Surrogate-model predictions for possibly hypothetical materials (not simulated directly):

We ran ML-DD-RSH-CAM on F on S's site in Cu2ZnSnS4 (I-42m) (remark: further charges may be stable) and found that its acceptor ionization energy (0/−) is 1.4 eV. We ran ML-HSE on zinc-site iron (FeZn) in Cu2ZnSiS4 (I-42m) (remark: further charges may be stable) and found that its acceptor ionization energy (0/−) is 2.2 eV. We ran ML-DD-RSH-CAM on nitrogen-site carbon (CN) in Ga27As26N (P1) (remark: further charges may be stable) and found that its acceptor ionization energy (0/−) is 0.0 eV. When oxygen-site selenium (SeO) in In2O3 (P61) is calculated with ML-HSE (remark: further charges may be stable), the acceptor ionization energy (0/−) is 3.1 eV.